| crystal | symmetry | theory | ionization potential (IP) [eV] |
|---|---|---|---|
| lanthanum gallium oxide (001) | P2₁/m, #11 | ML-r2SCAN | 5.94 |
| K₅AgI₄ (001) | I4/m, #87 | ML-r2SCAN | 4.51 |